formula, symmetry, theory, result
ML WS2 on an Os(10-10) electrode, -, ML-r2SCAN+rVV10, unrelaxed work of separation 1.58 J/m²
ZnTc3GeSb4As, C2/c, ML-r2SCAN+rVV10, mean lattice thermal conductivity with one isotope of each element at 300 K by the Boltzmann equation in r2SCAN 3.6 W/(m K)
yttrium zirconium gallium antimonide (Y7Zr7Ga32Sb2), "P1, triclinic", ML-r²SCAN, plasma frequency 2.79 eV
Au2Bi intermetallic, "Fm-3m, cubic", ML-r²SCAN, formation energy 0.05 eV per atom